Machine-learning estimates for known or invented materials (not simulated directly)

formula, symmetry, case, method, result
Th2Ge2AsTe, P4/nmm, (001) surface, ML-r2SCAN, workfunction 4.69 eV
GeO6Se2, "P312, No. 149", -, ML-r2SCAN+D4, G 29.6 GPa